Surrogate-model predictions

Fd3̄m YPt₂(110) with a P6₃/mmc Pm(0001) overlayer by ML-predicted r2SCAN+rVV10 → W_sep 3.16 J/m2
Pnma TiSi(110) on Pa-3 MgTe2(100) by ML-predicted r2SCAN+rVV10 (remark: this method failed a lab check: work of separation) → W_sep 1.12 J/m2
Imma Ca₃GeO(121) with a Fm3̄m Ir₂P(110) overlayer by ML-predicted r2SCAN+rVV10 (remark: this method failed a lab check: work of separation) → W_sep 2.09 J/m2
Pnma GaO2H(100) on Fm-3m BaF2(111) by ML-predicted r2SCAN+rVV10 → W_sep 0.65 J/m2
Fd3̄m TiW(111) [bcc (111)] with a Pm3̄m PrCd(110) overlayer by ML-predicted r2SCAN+rVV10 → W_sep 3.02 J/m2
Fm3̄m CoO(100) with a Fm3̄m Fe₃Si(110) overlayer by ML-predicted r2SCAN+rVV10 (remark: this method failed a lab check: work of separation) → W_sep 1.06 J/m2
P2₁/c MoO₂(010) with a P4/mmm CoPt(100) overlayer by ML-predicted r2SCAN+rVV10 → W_sep 1.89 J/m2
R-3c Cr2O3(01-12) on R-3 BaSnF6(10-10) by ML-predicted r2SCAN+rVV10 → W_sep 0.77 J/m2
Pn3̄m SiC₂N₄(100) with an I4/mmm Sr₄As₂O(001) overlayer by ML-predicted r2SCAN+rVV10 → W_sep 0.77 J/m2
C2/c ZnSiO₃(100) with a 4H SiC(0001)A overlayer by ML-predicted r2SCAN+rVV10 → W_sep 4.22 J/m2
I4/mcm CuAl2(110) on Cmcm BaPd(010) by ML-predicted r2SCAN+rVV10 → W_sep 1.54 J/m2
R3̄m TlBiTe₂(011̄2) with an I4₁md TaP(001) overlayer by ML-predicted r2SCAN+rVV10 (remark: this method failed a lab check: work of separation) → W_sep 2.57 J/m2
Fm3̄m Pt(110) with a P6/mmm YB₂(112̄0) overlayer by ML-predicted r2SCAN+rVV10 → W_sep 5.35 J/m2
Pnma YF₃(010) with an I4/mcm Pt₃Ge(112) overlayer by ML-predicted r2SCAN+rVV10 (remark: this method failed a lab check: work of separation) → W_sep 0.38 J/m2
I4/mmm TiGa₃(001) with a Fm3̄m TiC(100) overlayer by ML-predicted r2SCAN+rVV10 → W_sep 2.36 J/m2
P2₁/c TaON(100) with a Fd3̄m Lu₂Ti₂O₇(100) overlayer by ML-predicted r2SCAN+rVV10 → W_sep 1.81 J/m2
R3̄ SbI₃(0001) with a Fd3̄m Si(111) overlayer by ML-predicted r2SCAN+rVV10 → W_sep 0.99 J/m2
P6₃/mmc MoTe₂(0001) with a P3̄m1 Ti₂O(101̄0) overlayer by ML-predicted r2SCAN+rVV10 (remark: this method failed a lab check: work of separation) → W_sep 1.8 J/m2
Pm-3m HfIr3(100) on Pnma BaCO3(101) by ML-predicted r2SCAN+rVV10 (remark: this method failed a lab check: work of separation) → W_sep 1.14 J/m2
Fm3̄m Yb(111) with a P2₁3 RhSi(111) overlayer by ML-predicted r2SCAN+rVV10 → W_sep 3.58 J/m2
Pm-3m MgAu(110) on P42/m La2Pd2O5(100) by ML-predicted r2SCAN+rVV10 (remark: this method failed a lab check: work of separation) → W_sep 1.23 J/m2
I4₁/amd Mo₂N(001) with an Imm2 Cu₂SnTe₃(121) overlayer by ML-predicted r2SCAN+rVV10 → W_sep 1.96 J/m2
P2/c LuTaO₄(010) with a Pmn2₁ Ag₃AsS₄(010) overlayer by ML-predicted r2SCAN+rVV10 → W_sep 0.46 J/m2
Fm-3m Au(100) on I-42d AgAlTe2(101) by ML-predicted r2SCAN+rVV10 (remark: this method failed a lab check: work of separation) → W_sep 1.25 J/m2